ML-HSE06+SOC gives the In0.25Al0.625Ga0.125N–AlxGa1−xN (x = 0.0625) heterointerface grown on GaN(0001) (remark: this method failed a lab check) a CBO (Al0.0625Ga0.9375N relative to In0.25Al0.625Ga0.125N) of 0.09 eV.
ML-hybrid DFT (HSE06) gives MgS2 (C2/m) (remark: without LO-TO splitting) an ω_max(Γ) of 495 cm^-1.
ML-r2SCAN+rVV10 with HSE06 band edges predicts that CuAu(101) on YOF(0001) (rhombohedral oxyfluoride structure) has an electron injection barrier of 3.59 eV.
ML-DFT (r2SCAN) predicts that Mn as a dilute alloying solute in fcc elemental silver has a solution energy E_sol (elemental solute reference) of 0.21 eV.
ML-DFT (r2SCAN) predicts that nickel containing dissolved calcium at 400 kelvin has a GB segregation free energy of -1.65 eV.
ML-DFT (r2SCAN) gives the (111) surface of MnRu (P4/nmm) an E_surf of 2.32 J m-2.
ML-DFT (r2SCAN) predicts that one silicon and one titanium atom with their lattice sites swapped in Ti7Si3 (Cmme) (charge: 0) has a defect formation energy E_form of a closely spaced antisite pair of 2.09 eV.
ML-DFT (r2SCAN) predicts that an Al3Ru electrode on a-Al2O3 (remark: a learned potential made the glass) has an unrelaxed interfacial separation energy per unit area of 1.62 J m-2.
ML-r2SCAN+rVV10 predicts that bilayer Ni3Rh2S6 (remark: this method failed a lab check) has a W_sep of 0.459 J m-2.
ML-DFT (r2SCAN) predicts that Tl3HSe2O8 (C2/m) has an electron effective mass of 0.82 m_e.
ML-hybrid DFT (HSE06) predicts that antisite magnesium on the sulfur sublattice (MgS) in magnesium sulphide (P6_3mc) (remark: further charges may be stable) has a (+/0) level relative to the valence band maximum of 3.36 eV.
ML-r2SCAN with HSE06 band edges gives SiGe(110) contacted by Pt3Te4 (remark: this method failed a lab check) an electron injection barrier of 0.82 eV.
ML-r2SCAN and HSE06 gives Na3Co3MnO8 (R-3m) a high-frequency dielectric constant of 4.33.
ML-r2SCAN+rVV10 predicts that monolayer SnO on Co(0001) has an unrelaxed separation energy per unit area of 1.58 J m-2.
ML-hybrid DFT (HSE06) predicts that MoWO6 (R-3) has a predicted VBM–CBM gap of 2.36 eV.
ML-DFT (r2SCAN) gives dimanganese trisulfide (010) (C2/m) a workfunction of 5.42 eV.
ML-r2SCAN+rVV10 predicts that the F-43m AlSb(110)/P6/mmm LaCu2(10-11) interface (remark: this method failed a lab check) has an ideal work of separation of 1.67 J m-2.
ML-r2SCAN+U gives LMP (Cmcm) an electron effective mass of 0.53 m_e.
ML-r2SCAN+rVV10 predicts that Ni3ZnCa3Sr2 (012) (Pmma) has a workfunction of 2.76 eV.
ML-r2SCAN with hybrid band edges predicts that a-Ga0.7Hf0.3O1.65 in contact with 4H-SiC (remark: a learned potential made the glass; this method failed a lab check) has a CBO (Ga0.7Hf0.3O1.65 relative to 4H-SiC) of -0.31 eV.
ML-r2SCAN+rVV10 with HSE06 band edges predicts that Au(001) on AlN(10−10) (wurtzite structure) has an electron injection barrier of 3.43 eV.
ML-r2SCAN+rVV10 predicts that Sn3CuNb5 (10-12) (P6_3/mcm) has a workfunction of 4.26 eV.
ML-HSE06+SOC predicts that the In0.5625Ga0.4375As0.875P0.125–In0.4375Al0.5625As0.3125Sb0.6875 heterointerface grown on In0.3125Ga0.6875As(110) (remark: this method failed a lab check) has a CBO (In0.4375Al0.5625As0.3125Sb0.6875 relative to In0.5625Ga0.4375As0.875P0.125) of 0.49 eV.
ML-DFT (r2SCAN) gives an amorphous SiO2/HfO2 gate stack with 50% C–50% Yb oxide dipole layer (remark: a learned potential made the glass; this method failed a lab check; the HfO2 is largely crystalline) a ΔVt of -0.293 V.
ML-DD-RSH-CAM gives the silicon self-interstitial (Si(i)) in BeSiO3 (C2/c) (remark: further charges may be stable) a (0/-) level relative to the valence band maximum of 7.87 eV.
ML-DFT (r2SCAN) predicts that ZrIr2 on AlP(001) has an interface energy of 0.73 J m-2.
ML-r2SCAN+rVV10 predicts that PrFr2S2Br (P-3m1) has an electron effective mass of 0.62 m_e.
ML-r2SCAN with hybrid band edges gives a-Zr0.7La0.3O1.13N0.48 in contact with Ge (remark: a learned potential made the glass; this method failed a lab check) a CBO (Zr0.7La0.3O1.13N0.48 relative to Ge) of 1.77 eV.
ML-r2SCAN+rVV10 gives Bi2Y2Cs2S (I4/mmm) a predicted VBM–CBM gap of 0.00 eV.
an ML model of the study of adsorption in HSE06+D4 (starting from r2SCAN+rVV10's structures) predicts that the (001) surface of YFe2Ge2 (I4/mmm) has a S* adsorption energy ΔE_ads (hybrid DFT, HSE06+D4) of -2.42 eV.
ML-r2SCAN+U predicts that MoMn7O7F11 (P4_2/mbc) has an electron effective mass of 1.75 m_e.
ML-r2SCAN+rVV10 predicts that Cmcm YGe(001) on I4/mmm PbF4(001), fit 2 (remark: this method failed a lab check) has an ideal work of separation of 4.86 J m-2.